{"compound": "Ag48HgS23", "space_group": "Amm2", "method": "ML-HSE", "reflectance below the gap": 0.214}
{"compound": "SOF2", "space_group": "P21", "method": "ML-HSE", "reflectance below the gap": 0.0374}
{"compound": "SrYAuSe3", "space_group": "Fmmm", "method": "ML-HSE", "reflectance below the gap": 0.205}
{"compound": "ZnSnHgPb5S8", "space_group": "C2/m", "method": "ML-r²SCAN and r²SCAN+rVV10", "reflectance below the gap": 0.304}
{"compound": "KLi7Ga4Bi4O24", "space_group": "P31m", "method": "ML-r²SCAN", "reflectance below the gap": 0.116}
{"compound": "AgGaSe2", "space_group": "P-4m2", "method": "ML-HSE", "reflectance below the gap": 0.208}
{"compound": "Ba6TeSe3O2", "space_group": "P1", "method": "ML-HSE", "reflectance below the gap": 0.136}
{"compound": "NaNbO(SeO3)2", "space_group": "P6_3mc", "method": "ML-r²SCAN", "reflectance below the gap": 0.102}
{"compound": "Rb2PtBr6", "space_group": "Fm-3m", "method": "ML-r²SCAN and r²SCAN+rVV10", "reflectance below the gap": 0.109}
{"compound": "Sb3TaO7", "space_group": "Pmma", "method": "ML-HSE", "reflectance below the gap": 0.142}
{"compound": "Ho(TeO3)F", "space_group": "P2_1/c", "method": "ML-HSE", "reflectance below the gap": 0.095}
{"compound": "Pr3Ge2S8I", "space_group": "C2", "method": "ML-HSE", "reflectance below the gap": 0.173}
{"compound": "GaCeO4", "space_group": "I4_1/acd", "method": "ML-HSE", "reflectance below the gap": 0.149}
{"compound": "Cu3AuO2", "space_group": "R-3m", "method": "ML-r²SCAN", "reflectance below the gap": 0.232}
{"compound": "Ta2Tl3Fe5Ir3O26", "space_group": "P312", "method": "ML-HSE", "reflectance below the gap": 0.233}
{"compound": "Tl2Hg2SeBrCl7", "space_group": "P1", "method": "ML-HSE", "reflectance below the gap": 0.112}